Estimates for ideal, clean interfaces

ML-estimated r²SCAN+rVV10 gives orthorhombic ScSi(001)/cubic SrTl(111) a work of interfacial separation of 1.5 J/m^2.

ML-estimated r²SCAN+rVV10 predicts that cubic CdSe(100)/tetragonal Ba₂ZnN₂(101) has a work of interfacial separation of 1 J/m^2.

ML-estimated r²SCAN+rVV10 predicts that I41/amd Sn(101) on Ia-3 Ho2O3(110) (remark: this method failed a lab check: work of separation) has a work of interfacial separation of 0.9 J/m^2.

ML-estimated r²SCAN+rVV10 predicts that Cmcm NaAlF4(010) on Pna21 CdP2(110) has a work of interfacial separation of 0.3 J/m^2.